Machine-learning estimates, not calculations

Crystal, Space group, Case, Theory, Result
AlN, -, selenium substituting for nitrogen paired with a vanadium interstitial, ML-estimated HSE, binding energy (positive if they attract) (Se_N(+1) + vanadium_i(+2) → Se_N–vanadium_i(+3)) -0.98 eV
argutite (GeO2), -, scandium substituting for germanium paired with tungsten substituting for germanium, ML-predicted HSE, binding energy (positive if they attract) (Sc_Ge(-1) + W_Ge(+2) → Sc_Ge–W_Ge(+1)) 1.16 eV
cubic Y2O3, Ia-3, Cd on Y's site next to Si on Y's site, ML-predicted HSE, binding energy (positive if they attract) (between neutral defects) 4.68 eV
2H-WS2, -, chlorine substituting for sulfur paired with indium substituting for tungsten, estimated HSE, binding energy (positive if they attract) (between neutral defects) 2.09 eV
CdTe, -, vacancy on the cadmium sublattice paired with a copper interstitial, ML-estimated HSE, binding energy (positive if they attract) (Fermi level at mid-gap) 0.96 eV
alpha-quartz SiO2, P3221, Be on Si's site next to N on O's site, estimated HSE, binding energy (positive if they attract) (Fermi level at mid-gap) 0.71 eV
monoclinic HfO2, P21/c, Ba on Hf's site next to Cd on Hf's site, surrogate HSE, binding energy (positive if they attract) (Ba_Hf(0) + Cd_Hf(0) → Ba_Hf–Cd_Hf(0)) 1.32 eV
zircon-type HfSiO4, -, vacancy on the hafnium sublattice paired with a sodium interstitial, surrogate HSE, binding energy (positive if they attract) (Fermi level at mid-gap) 3.92 eV
alpha-Al2O3, -, silicon substituting for aluminum paired with a nickel interstitial, surrogate HSE, binding energy (positive if they attract) (Si_Al(+1) + Ni_i(0) → Si_Al–Ni_i(+1)) 0.4 eV
zinc-blende SiGe, F-43m, "Cr on Si's site next to interstitial Si, an ordered alloy", ML-HSE, binding energy (positive if they attract) (Cr_Si(-1) + Si_i(0) → Cr_Si–Si_i(-1)) 1.05 eV
rhombohedral perovskite LaAlO3, -, carbon substituting for oxygen paired with a vacancy on the lanthanum sublattice, ML-predicted HSE, binding energy (positive if they attract) (C_O(-2) + v_La(-3) → C_O–v_La(-5)) -1.03 eV
monoclinic Ga2O3, -, manganese substituting for gallium paired with an oxygen interstitial, ML-HSE, binding energy (positive if they attract) (Mn_Ga(+1) + O_i(0) → Mn_Ga–O_i(+1)) 0.42 eV
C-type Sc2O3, -, tantalum substituting for scandium paired with a manganese interstitial, surrogate HSE, binding energy (positive if they attract) (between neutral defects) 0.88 eV
diamond cubic Si, Fd-3m, Al on Si's site next to interstitial K, surrogate HSE, binding energy (positive if they attract) (Fermi level at the conduction band's bottom) 0.58 eV
ZnO, -, boron substituting for zinc paired with a chromium interstitial, surrogate HSE, binding energy (positive if they attract) (Fermi level at mid-gap) 0.05 eV
bixbyite In2O3, Ia-3, cobalt interstitial paired with a fluorine interstitial, ML-estimated HSE, binding energy (positive if they attract) (between neutral defects) 2.25 eV